monoclinic Ba6La2Ga4O15 (No. 9) by ML-r2SCAN meta-GGA -> mh* 10.8 m₀